At the ML-r2SCAN level, Li<sub>3</sub>Zr<sub>11</sub>Rh<sub>4</sub>N<sub>10</sub> (space group #164) shows a ρ(300 K) of 54 μΩ·cm.

At the ML-r2SCAN level, MgPa<sub>2</sub>Zn<sub>5</sub>In<sub>2</sub>Pd<sub>2</sub> (space group #186) shows a ρ(300 K) of 66 μΩ·cm.

According to ML-PBEsol, Ni<sub>7</sub>Ru (space group #225) has a ρ(300 K) of 8.1 μΩ·cm.

According to ML-r2SCAN, Mg<sub>2</sub>Zn<sub>15</sub>Si<sub>2</sub> (space group #166) has a ρ(300 K) of 16.5 μΩ·cm.

At the ML-PBEsol+SOC level, Ag5S3 (space group Amm2) shows a ρ(300 K) of 75 μΩ·cm.

According to ML-r2SCAN, Na3YTa4O12 (space group Im-3) has a ρ(300 K) of 23.7 μΩ·cm.

According to ML-r2SCAN, SrZrZn<sub>4</sub> (space group #191) has a ρ(300 K) of 40.3 μΩ·cm.

At the ML-r2SCAN level, V<sub>8</sub>Co<sub>9</sub>B<sub>4</sub> (space group #44) shows a ρ(300 K) of 118 μΩ·cm.

At the ML-r2SCAN level, La3Ni4Ga4 (space group I-43m) shows a ρ(300 K) of 83 μΩ·cm.

At the ML-r2SCAN level, Nb<sub>2</sub>Sb (space group #62) shows a ρ(300 K) of 52 μΩ·cm.

According to ML-r2SCAN, Mo<sub>4</sub>Zr<sub>2</sub>Se (space group #227) has a ρ(300 K) of 43.9 μΩ·cm.

At the ML-PBEsol level, LaPr<sub>2</sub>Ga<sub>3</sub>Co<sub>3</sub>H<sub>6</sub> (space group #123) shows a ρ(300 K) of 39.9 μΩ·cm.

At the ML-PBEsol level, W5MnC6 (space group P-62m, #189) shows a ρ(300 K) of 16.7 μΩ·cm.

At the ML-r2SCAN level, LaSc<sub>2</sub>Mg<sub>9</sub> (space group #166) shows a ρ(300 K) of 36.0 μΩ·cm.

At the ML-r2SCAN level, Zr4SiC3 (space group P63/mmc) shows a ρ(300 K) of 28.1 μΩ·cm.

At the ML-r2SCAN level, Ti<sub>3</sub>Zn<sub>2</sub>PdCu<sub>3</sub> (space group #107) shows a ρ(300 K) of 37.4 μΩ·cm.

At the ML-r2SCAN level, ScHf3P2S4 (space group R-3m) shows a ρ(300 K) of 50 μΩ·cm.

According to ML-r2SCAN, LuTiAlFe (space group #1) has a ρ(300 K) of 93 μΩ·cm.

According to ML-r2SCAN, Sc<sub>3</sub>SnSe<sub>2</sub> (space group #71) has a ρ(300 K) of 26.3 μΩ·cm.

According to ML-r2SCAN, Sc<sub>2</sub>MgIn<sub>5</sub> (space group #156) has a ρ(300 K) of 22.0 μΩ·cm.

At the ML-r2SCAN level, Zr4Cd3N (space group R-3m) shows a ρ(300 K) of 64 μΩ·cm.

At the ML-r2SCAN level, Nb<sub>5</sub>V<sub>15</sub>N<sub>24</sub> (space group #51) shows a ρ(300 K) of 83 μΩ·cm.

At the ML-r2SCAN level, ThAg<sub>2</sub>Ir<sub>3</sub>Os<sub>2</sub>Pt (space group #157) shows a ρ(300 K) of 28.6 μΩ·cm.

At the ML-r2SCAN level, SrAu<sub>2</sub>Ge<sub>2</sub> (space group #129) shows a ρ(300 K) of 28.1 μΩ·cm.